A fitted model's guesses for known or invented materials

* CaPtZn2Ge (Imm2): ML-r2SCAN, from the Fermi surface mean plasma frequency 5.7 eV
* Ga2Se6Zn3 (No. 146): ML-r2SCAN meta-GGA Tr(κL)/3 of the isotopically pure material at 300 K (BTE, r2SCAN functional) 6 W m-1 K-1
* Ba3BrCl7Cs2 (No. 20): ML-r2SCAN meta-GGA rigidity modulus 8 GPa
* CuZn (110) contact to 1L-BiOI: ML-r2SCAN+rVV10 with HSE06 band edges (remark: this method failed a lab check) φBn -0.3 eV
* GeNiO4Zn (No. 91), at T = 300 K: ML-r2SCAN+U isotope-pure lattice thermal conductivity (LTC) 22 W m-1 K-1
* PtTe contact to 1L-GaSe: ML-r2SCAN+rVV10 work of separation without relaxation 0.3 J m⁻²
* Au2La2Zr (No. 127): ML-r2SCAN meta-GGA predicted bandgap energy 0.0 eV
* Ca2Cs7F11 (No. 9): ML-G0W0 with spin-orbit coupling predicted bandgap energy 9.5 eV
* Na2CaGeO4 (Pc): ML-r2SCAN meta-GGA effective mass (holes) 9 m₀
* Ca2Fr3H15K5Rb3 (No. 166): ML-r2SCAN meta-GGA conduction-band effective mass 0.6 m₀
* interface between TiAl (101) and Mo-terminated Mo3Si (001): ML-r2SCAN+rVV10 (remark: this method failed a lab check) interface separation energy 3.8 J m⁻²
* AgBr5Rb4 (No. 175): ML-r2SCAN+rVV10 effective mass (holes) 7 m₀
* Ag(111) on HfC(001) (rock salt structure): ML-r2SCAN+rVV10 (remark: this method failed a lab check) interface separation energy 1.7 J m⁻²
* a-Si0.53Al0.32Ta0.15O1.615N0.2: an ML model of a learned potential density 3.3 g/cm³
* Bi5In6Pd6Sc6Sn8 (No. 65): ML-r2SCAN meta-GGA B0 73 GPa
* Zr3FeN (Cmcm), (150) surface: ML-r2SCAN meta-GGA surface energy γ 1.9 J m⁻²
* Bi2MgO4(211) (No. 82): ML-r2SCAN meta-GGA ionization energy 5.3 eV
* Ca5Y5Te9Au5Se6 (P-1): ML-HSE06 hybrid DFT predicted bandgap energy 1.3 eV
* Hf2Al (I4/mmm), Hf and Al on each other's sites, charge: 0: ML-r2SCAN meta-GGA antisite pair formation energy (nearby sites) 1.6 eV
* P6/mmm TaB2(0001) on R-3m MgCN2(01-12): ML-r2SCAN+rVV10 with HSE06 band edges (remark: this method failed a lab check) φBn 1.8 eV
* CoGa contact to ZnO (0001): ML-r2SCAN with HSE06 band edges (remark: this method failed a lab check) φBn -0.1 eV
* Ru (P63/mmc), dilute Al solute: ML-r2SCAN meta-GGA E_sol relative to the pure solute element -0.6 eV
* O7Sr3Ti2(001) (No. 139): ML-r2SCAN+rVV10 ionization energy 4.1 eV
* Pmn21 Ag3PSe4(010) on R-3 La4Ti3O12(01-12): ML-r2SCAN+rVV10 with HSE06 band edges hole barrier from the film into the substrate 1.5 eV